Fe3Ta on amorphous Al2O3 by ML-DFT-r2SCAN (remark: a learned potential made the glass; this method failed a lab check) → Φ_m,eff 4.11 eV
junction between SrTiO3 and PbSnO3 grown on Sr0.5Ca0.5HfO3(001) by an ML model of a dielectric-dependent hybrid+SOC (remark: this method failed a lab check) → electron barrier from the first layer into the second layer 0.03 eV
O4PoTc in P212121 by ML-DFT-r2SCAN → optical dielectric constant 9.1
CaRh4C in Cmcm by ML-DFT-r2SCAN → ΔE_f -0.21 eV atom⁻¹
Li4MgP3Y in R3m by ML-r²SCAN+rVV10 → electron band mass 0.46 m₀
BePd/Ge (100) Schottky junction by ML-r²SCAN with HSE06 band edges (remark: this method failed a lab check) → electron Schottky barrier 0.61 eV
Ag2GeHgS4 in Pmn21 by ML-DFT-r2SCAN → static dielectric constant κ 12.8
AgMo3Ni6O19SnV in P-1, evaluated at temperature T = 300 K by ML-DFT-r2SCAN → κ_L (isotopically pure) 2.32 W/(m K)
Cmcm LaRh(010) on F-43m GaN(110) by ML-r²SCAN+rVV10 with HSE06 band edges (remark: this method failed a lab check) → electron Schottky barrier 0.99 eV
C14H8Cl2CuO4 in P21/c by an ML model of an optimally tuned hybrid with spin-orbit coupling → estimated bandgap 4.14 eV
C2O5Zn in Pbcn, O interstitial by ML-r²SCAN with HSE06 band edges (remark: further charges may be stable) → ε(1−/0) − E_v 2.59 eV
Se4Ti3 in I-43d, neutral missing Se atom, Se-rich by ML-DFT-r2SCAN → formation enthalpy 3.67 eV
junction between KSb0.5Ta0.5O3 and Pb0.5Sr0.5TiO3 grown on Ba0.5Sr0.5TiO3(001) by an ML model of a dielectric-dependent hybrid+SOC (remark: this method failed a lab check) → hole barrier from the first layer into the second layer -1.56 eV
Bi4Ti3O12 in Cc by ML-DFT-HSE06 → estimated bandgap 3.79 eV
W3MoSe8 in P-6m2, Mo and W on each other's sites, charge: 0 by ML-r²SCAN+rVV10 → site-exchange energy for two neighboring atoms -0.04 eV
Ge2O6Zr in C2/c by ML-DFT-r2SCAN (remark: without LO-TO splitting) → highest Γ-point phonon frequency 949 cm⁻¹
MnScSe5 in R3, (02-21) facet by ML-DFT-r2SCAN → E_surf 0.26 J m⁻²
CsScTe2 in R-3m, (10-14) facet by ML-r²SCAN+rVV10 → E_surf 0.32 J m⁻²
amorphous Ga0.8Al0.2O1.5 on 4H-SiC by ML-r²SCAN with hybrid band edges (remark: a learned potential made the glass; this method failed a lab check) → conduction-edge offset (insulator minus the semiconductor) -0.76 eV
O9Sb3Sc in P-3m1, (10-11) facet, from the bulk band edges by ML-DFT-r2SCAN → ionization energy 8.01 eV
NbSe3Br in P-1 by ML-r²SCAN+rVV10 → hole effective mass m_p* 2.21 m₀
Pt, Nb as a dilute alloying solute by ML-DFT-r2SCAN → dissolution energy from the elemental solute -3.55 eV
cubic YB6 (110)/hexagonal K3Bi (0001) stack by ML-r²SCAN+rVV10 with HSE06 band edges (remark: this method failed a lab check) → electron Schottky barrier -0.20 eV
Al2GeInMgN5 in Cmc21 by ML-DFT-r2SCAN → hole effective mass m_p* 1.74 m₀
HfGe5 in P-3m1 by ML-r²SCAN+rVV10 → estimated bandgap 0.00 eV
Fe3Ge3Mn4Re2 in P-62m by ML-DFT-r2SCAN (remark: without LO-TO splitting) → highest Γ-point phonon frequency 307 cm⁻¹
Ga2O7Si2 in P3m1 by ML-r²SCAN+rVV10 → ΔE_f -2.56 eV atom⁻¹
MgS0.9375Se0.0625/Hg0.25Zn0.75S on Hg0.3125Zn0.6875Se(110) by ML-HSE06+SOC (remark: this method failed a lab check) → hole barrier from the first layer into the second layer -1.06 eV
AcMn6NaS11Tl3 in Pnma by ML-DFT-HSE06 → optical dielectric constant 6.20
Bi2CuScS5 in Cmc21, S vacancy by ML-r²SCAN+rVV10 with HSE06 band edges (remark: further charges may be stable) → ε(0/1+) − E_v 0.84 eV
Al12VZr3 in P4/mmm by ML-DFT-r2SCAN → estimated bandgap 0.00 eV
Cs2Te3 in Cmc21, substitutional I impurity at the Te site, in the growth regime where the defect forms most readily by ML-r²SCAN+rVV10 with HSE06 band edges (remark: further charges may be stable) → defect formation energy at mid-gap 0.52 eV